Within ML-r2SCAN, the Pr<sub>2</sub>LaAs<sub>2</sub>(12-32) surface [P-3m1] is found to have a WF of 2.8 eV.

the Th<sub>9</sub>Ni<sub>3</sub>O<sub>16</sub>(10-11) surface [P-3m1] was studied in ML-r2SCAN, where its WF equals 2.6 eV.